Formula, Space group, System, Method, Remark, Result
"SiO2/HfO2 (amorphous, oxide dipole layer with Mg/In = 50/50)", -, -, ML-r2SCAN meta-GGA, a learned potential made the glass; this method failed a lab check; the HfO2 is largely crystalline, change in threshold voltage -0.26 V
bismuth telluride Bi2Te3, Immm, "(101) surface plane, from the bulk band edges", ML-HSE06 hybrid DFT, -, VBM depth below vacuum 5.2 eV